ML-r²SCAN predicts that the (100) surface of Ca3La2Y4Ge6 [#36] has a surface energy of 0.99 J/m².
ML-r2SCAN+rVV10 predicts that the (401) surface of Rb8H8Au3Se [Cmce] has a surface energy of 0.28 J/m².
ML-GGA-PBEsol gives the (0001) surface of ScTi5Cr9C10 [R-3m] a surface energy of 2.53 J/m².
ML-r2SCAN+rVV10 gives the (311) surface of TeO4 [#218] a surface energy of 0.37 J/m².
ML-r²SCAN gives the (20-1) surface of Ba7La4Zn6 [#12] a surface energy of 0.44 J/m².
ML-r²SCAN gives the (102) surface of Ta2O5 [#85] a surface energy of 0.88 J/m².
ML-r²SCAN gives the (310) surface of Fe3Cu [#221] a surface energy of 2.31 J/m².
ML-r2SCAN+rVV10 gives the (100) surface of OsSbP [#31] a surface energy of 1.81 J/m².
ML-r²SCAN predicts that the (51-1) surface of Sc3FeGe3 [#12] has a surface energy of 1.36 J/m².
ML-r2SCAN+rVV10 predicts that the (121) surface of Ca2P3 [Immm] has a surface energy of 0.71 J/m².
ML-r²SCAN predicts that the (0001) surface of Ru3Se4 [#187] has a surface energy of 0.47 J/m².
ML-r²SCAN gives the (011) surface of CaNi2F6 [Pbcn] a surface energy of 0.73 J/m².